Estimated by a model fitted to DFT

crystal & case & functional & equilibrium binding energy at the conduction band's bottom [eV] \\
\hline
monoclinic HfO2 & Cd on Hf's site next to W on Hf's site & ML-HSE06 & -0.62 \\